Surrogate-model predictions

Calculations on tetragonal AlInAs₂(112) [zincblende (110)] with an orthorhombic neodymium(III) sulfide (101) overlayer with ML-r²SCAN+rVV10 yield a work of interfacial separation of 0.56 J/m2.